Surrogate-model predictions

- fluorite CeO2, nearest-neighbor pair of interstitial Mn and C substituting for O: ML-HSE06 (remark: shallow levels aren't counted) charge transition level (0/-1) below the conduction band minimum 0.68 eV
- bulk 2H-MoS2, nearest-neighbour configuration of the Ag_Mo substitutional defect and the O_S substitutional defect: ML-HSE06 reaction energy gain for Ag_Mo(-2) + O_S(0) → Ag_Mo–O_S(-2) 0.47 eV
- monoclinic HfO2, Li in place of one Hf atom next to P substituting for Hf: estimated HSE06 complex binding energy for total charge 0 1.2 eV
- 4H-SiC (P63mc), Ti substituting for Si and the F-on-Si substitution on neighbouring sites: surrogate HSE06 (remark: shallow levels aren't counted) transition level above valence band (+3/+2) 0.28 eV
- θ-Al2O3, Pd_i^+1: estimated HSE06 hopping barrier for long-range diffusion 0.39 eV
- HfZrO4 (Pc), 1NN complex of the F-on-O substitution with Sc on the Zr sublattice, an ordered alloy: ML-HSE06 binding energy (positive if they attract) (F_O(+1) + Sc_Zr(-1) → F_O–Sc_Zr(0)) 0.43 eV
- silicon, Pd_Si + V_Si complex, q = -1: ML-HSE06 migration energy 1.25 eV
- rutile SnO2 (P42/mnm), Nb_Sn-P_O complex: estimated HSE06 (remark: shallow levels aren't counted) transition level below conduction band (+2/+1) 1.12 eV
- bromellite (BeO), vacancy on the O sublattice paired with the N-on-O substitution at nearest-neighbour distance: ML-estimated HSE06 binding energy (positive if they attract) (N_O(-1) + v_O(0) → N_O–v_O(-1)) 0.18 eV
- alpha-quartz SiO2 (P3221), complex of I replacing an O atom and a V_Si vacancy: surrogate HSE06 reaction energy gain for I_O(+2) + v_Si(0) → I_O–v_Si(+2) 8.93 eV
- 3C-GaP, Na on Ga's site next to O on P's site: ML-HSE06 (remark: shallow levels aren't counted) position of the 0/-1 level above the VBM 0.24 eV
- rhombohedral LaAlO3 (R-3c), Mg on Al's site next to interstitial F: ML-predicted HSE06 binding energy when E_F lies at the conduction band's bottom 0.21 eV